ML-r2SCAN+rVV10 gives the cesium lithium sodium bromide CsLi2NaBr4 (No. 63) an E_form of -1.81 eV atom⁻¹.

ML-r2SCAN gives the (11-20) surface of CoNiCuGe2 (P3m1) a surface energy γ of 1.33 J/m².